Machine-learning estimates, not calculations

compound	method	remark	result
Fm-3m NaBr(110) on Pca21 ZrO2(110)	ML-predicted r2SCAN+rVV10	-	work of separation (WoS) 0.81 J/m^2
Fm-3m HgPo(110) on I41/amd HfSiO4(100)	ML-predicted r2SCAN+rVV10	this method failed a lab check: work of separation	work of separation (WoS) 0.6 J/m^2
P4/mmm FePt(001) on P21/m Nb2Se3(10-1)	ML-predicted r2SCAN+rVV10	-	work of separation (WoS) 2.11 J/m^2
YAlO$_{3}$(100)–CuPd(110) interface	ML-predicted r2SCAN+rVV10	this method failed a lab check: a work of adhesion's change between two substrates	interfacial cleavage energy 1.33 J/m^2
Fd-3m YIr2(100) on Pm-3m LaSn3(100)	ML-predicted r2SCAN+rVV10	-	work of separation (WoS) 2.81 J/m^2
tetragonal Ba$_{3}$TiS$_{5}$(001) covered by cubic LuS(100)	ML-predicted r2SCAN+rVV10	this method failed a lab check: work of separation	work of separation (WoS) 0.73 J/m^2
hexagonal HfB$_{2}$(0001) covered by cubic Cu$_{3}$Au(111)	ML-predicted r2SCAN+rVV10	-	work of separation (WoS) 4.33 J/m^2
cubic LaCd(100) covered by cubic Li(110)	ML-predicted r2SCAN+rVV10	-	work of separation (WoS) 1.4 J/m^2
hexagonal Hf(0001) covered by tetragonal TaP(001)	ML-predicted r2SCAN+rVV10	-	work of separation (WoS) 4.88 J/m^2
P-3m1 PtSe2(0001) on I4/mmm Ca4P2O(001)	ML-predicted r2SCAN+rVV10	this method failed a lab check: work of separation	work of separation (WoS) 0.66 J/m^2
Pnma YScO3(100) on Fm-3m Rb2Se(110)	ML-predicted r2SCAN+rVV10	-	work of separation (WoS) 0.92 J/m^2
cubic YIr$_{2}$(100) covered by cubic ScAl$_{3}$(110)	ML-predicted r2SCAN+rVV10	-	work of separation (WoS) 3.85 J/m^2